amorphous S93La7 oxide by ML-DFT-r2SCAN (remark: a learned potential made the glass) -> formation energy -2.1 eV/atom
orthorhombic YPoF (Pnma) by ML-DFT-HSE06 -> estimated band gap 1.7 eV
film of ZnSiO3(100) [C2/c] on Si(111) [Fd-3m], coincidence cell 2 by ML-r2SCAN+rVV10 (remark: this method failed a lab check) -> work of separation 1.9 J/m²
monoclinic MnAl14Ge (C2/m), Ge/Al site exchange, charge: 0 by ML-DFT-r2SCAN -> energy to exchange two nearby atoms 0.0 eV
orthorhombic Pa2BiPb2F15 (Pbcm), Li interstitial defect by ML-DD-RSH-CAM (remark: further charges may be stable) -> transition level above valence band (+1/0) 4.4 eV
monoclinic Ag2MnSnTe3S (Cm) by ML-r2SCAN+rVV10 -> hole mass 0.7 m_e
amorphous Si14Te71S15 by ML-r2SCAN with HSE06's shift (remark: a learned potential made the glass; this method failed a lab check) -> estimated Tauc gap 0.7 eV
amorphous Ta80P15Nb5 by ML-DFT-r2SCAN (remark: a learned potential made the glass) -> density 14.7 g/cm³
Sn3Ru gate on HfO2 by ML-DFT-r2SCAN (remark: a learned potential made the glass; this method failed a lab check) -> effective work function 4.3 eV
non-crystalline Ti18.7Te14.7O66.7 by ML-r2SCAN+rVV10 (remark: a learned potential made the glass) -> Young's modulus 70 GPa
film of MgB2(10-11) [P6/mmm] on Pd(111) [Fm-3m] by ML-r2SCAN+rVV10 (remark: this method failed a lab check) -> work of separation 3.9 J/m²
trigonal KTaN2 (P31c), (11-21)-oriented surface by ML-r2SCAN+rVV10 -> surface energy 1.5 J/m2
FrGaFe6Pb12 (P4/mbm) by ML-DFT-r2SCAN -> phonon-limited resistivity at 300 K 102 μΩ cm
film of CaSnO3(100) [Pnma] on AuSn(10-10) [P63/mmc] by ML-r2SCAN+rVV10 (remark: this method failed a lab check) -> work of separation 1.1 J/m²
non-crystalline Al15.3Mg13.1Sr10.5Si4.8O56.2 by ML-DFT-HSE06 (remark: a learned potential made the glass) -> estimated gap with tail states 4.9 eV
orthorhombic KNaSr2Ag2S4 (Cmme) by ML-DFT-r2SCAN -> mean electron mass 0.4 m_e
orthorhombic BiGaAg (Pnma), (001)-oriented surface by ML-RPBE -> adsorption energy of N by RPBE 1.2 eV
triclinic CoTa2F12 (P-1) by ML-r2SCAN+U -> mean electron mass 34 m_e
non-crystalline Si26.8Ca9.2Y5.9O30.8N27.3 by ML-DFT-r2SCAN (remark: a learned potential made the glass) -> static dielectric constant 11
monoclinic Ba3PbCl8 (Pm), Ba antisite on the Cl site, in the growth regime where the defect forms most readily by ML-r2SCAN with HSE06 band edges (remark: further charges may be stable) -> formation energy with Fermi level in mid gap 2.4 eV
cubic Ca3HgF8 (Pm-3m) by ML-DFT-HSE06 -> electronic permittivity 2.3
Cd(0001) on Zr-terminated SrZrO3(101) (orthorhombic perovskite type) by ML-r2SCAN+rVV10 (remark: this method failed a lab check) -> work of separation 0.7 J/m²
trigonal MgUTaO6 (P-31c) by ML-r2SCAN+U -> mean electron mass 7 m_e
CuAu(101) on LaGaO3(010) (orthorhombic perovskite type) by ML-r2SCAN+rVV10 with HSE06 band edges -> electron barrier 3.2 eV